ML-DFT (r2SCAN) gives B2RuTb [Pnma] a position of the lowest plasmon resonance of 19.1 eV.
ML-DFT (r2SCAN) predicts that Ba12Zn5In [Immm] has a position of the lowest plasmon resonance of 7.7 eV.
ML-DFT (r2SCAN) predicts that CuNdSi [P63/mmc] has a position of the lowest plasmon resonance of 14.1 eV.
ML-r2SCAN+rVV10 predicts that GeTe2 [P21/m] has a position of the lowest plasmon resonance of 16.6 eV.